Machine-learning estimates, not calculations

According to surrogate r2SCAN+rVV10, face-centered cubic Th(111) on hexagonal HfB2(0001) has an interface separation energy of 4.38 J m⁻².

According to surrogate r2SCAN+rVV10, Mo2C(111) (ζ-Fe2N type) covered by Al(111) (remark: this method has passed no lab check, and failed one on pairs that react) has a work of interfacial separation per unit area of 3.28 J m⁻².

At the surrogate r2SCAN+rVV10 level, cubic Fe(111) on tetragonal Ti5Se4(110) shows an interface separation energy of 1.95 J m⁻².

At the surrogate r2SCAN+rVV10 level, Cu3Au(111) on GeO2(101) (rutile structure) (remark: this method failed a lab check: a work of adhesion's change between two substrates) shows a work of interfacial separation per unit area of 1.36 J m⁻².

At the surrogate r2SCAN+rVV10 level, B2 NdZn(100) on rhombohedral Ni3Se2(10-11) shows an interface separation energy of 2.62 J m⁻².

At the surrogate r2SCAN+rVV10 level, orthorhombic NbB(001) on B1 MgO(100) (remark: this method failed a lab check: work of separation) shows an interface separation energy of 1.47 J m⁻².

At the surrogate r2SCAN+rVV10 level, monoclinic Ni5Ge3(100) on cubic HfC(100) shows an interface separation energy of 3.18 J m⁻².

According to surrogate r2SCAN+rVV10, cubic Pd3Sn(100) on hexagonal NiSb(10-11) has an interface separation energy of 3.2 J m⁻².